* a-Sb72Si28: an ML model of a learned potential ρ 5.2 g cm⁻³
* BaZn2O3 (Cc): ML-r²SCAN elastic shear modulus 32 GPa
* ZrNi4P2 (111) (P42/mnm): ML-RPBE nitrogen adsorption energy calculated with the RPBE functional -0.3 eV
* amorphous Ge22As19Se59: ML-r2SCAN+rVV10 (remark: a learned potential made the glass) energy of formation from the elements -0.1 eV per atom
* a-B0.59Ti0.24Si0.17O1.705: ML-r2SCAN with HSE06's shift (remark: a learned potential made the glass; this method failed a lab check) predicted Tauc-plot optical bandgap 4.7 eV
* SrHfO3/AgNbO3 heterostructure grown on PbSnO3(001): an ML model of a dielectric-dependent hybrid+SOC (remark: this method failed a lab check) valence band offset (SrHfO3 relative to AgNbO3) -1.3 eV
* KI(110)/SrCl2(110): ML-r2SCAN+rVV10 (remark: this method failed a lab check) W_sep 0.3 J m⁻²
* Hf4VZr3As2 (0001) (P-3m1): ML-GGA-PBEsol E_vac − EF 3.6 eV
* KTa0.25Sb0.75O3/SrSnO3 on GdScO3(001): an ML model of a dielectric-dependent hybrid+SOC (remark: this method failed a lab check) conduction band offset (SrSnO3 relative to KTa0.25Sb0.75O3) 1.4 eV
* Sr2(PO3)(OH)3 (P-62m): ML-r²SCAN (remark: without LO-TO splitting) highest Γ-point phonon frequency 3508 cm⁻¹
* a-Si31Sn4Ta33Te32: ML-r²SCAN (remark: a learned potential made the glass) static relative permittivity 20
* MnFeTi2 (001) (I4/mmm): ML-r²SCAN E_vac − EF 3.7 eV
* amorphous Hf54B38In8 oxide: ML-r2SCAN+rVV10 (remark: a learned potential made the glass) ρ 6.9 g cm⁻³
* ML BiOCl in contact with 1T-TaSe2: ML-r2SCAN+rVV10 with HSE06 band edges (remark: this method failed a lab check) electron barrier height 0.4 eV
* InCoO3 (P63/mmc), temperature: 300: ML-r²SCAN mean κ_lat at 300 K with no phonon–isotope scattering (r2SCAN phonon BTE) 43 W m-1 K-1
* BiGaO3/Pb0.5Ba0.5HfO3 heterostructure grown on YInO3(001): an ML model of a dielectric-dependent hybrid+SOC (remark: this method failed a lab check) conduction band offset (Ba0.5Pb0.5HfO3 relative to BiGaO3) 0.8 eV
* Sr12Li10Lu10O47 (Cm), Lu and Li on each other's sites, charge: 0: ML-r2SCAN+U formation energy of a pair of neighbouring anti-site defects 0.9 eV
* Nb21S8(100)/CaCl2(010): ML-r2SCAN+rVV10 with HSE06 band edges (remark: this method failed a lab check) electron barrier height 2.3 eV
* β-Al1.25In0.5Ga0.25O3/β-In0.5Al0.5GaO3 heterostructure grown on β-Ga2O3(001): an ML model of a dielectric-dependent hybrid+SOC (remark: this method failed a lab check) conduction band offset (β-Al0.5In0.5GaO3 relative to β-Al1.25In0.5Ga0.25O3) -0.5 eV
* a-H8Se92: ML-r2SCAN with HSE06's shift (remark: a learned potential made the glass; this method failed a lab check) predicted Tauc-plot optical bandgap 1.5 eV
* Ge9TePb3Se14 (P21/c), Se on the Ge site (SeGe): ML-DD-RSH-CAM (remark: further charges may be stable) (0/−) charge transition level above the VBM 0.8 eV
* CoFeSn2F8 (P-1): ML-r2SCAN+U and HSE06 static k value 16
* amorphous Sb43Ge15Te42: ML-r2SCAN with HSE06's shift (remark: a learned potential made the glass; this method failed a lab check) predicted Tauc-plot optical bandgap 0.4 eV
* Ti3Na2Se2 (C2/m), neutral missing Ti atom (VTi), Ti-rich: ML-r²SCAN defect formation energy 1.1 eV